# Machine-learning estimates for real and hypothetical materials (not first-principles results)

ML-r2SCAN run on amorphous Fe–Zr–P (77 at.% Fe, 11 at.% Zr and 12 at.% P) (remark: a learned potential made the glass) finished: mass density ρm = 7.2 g/cc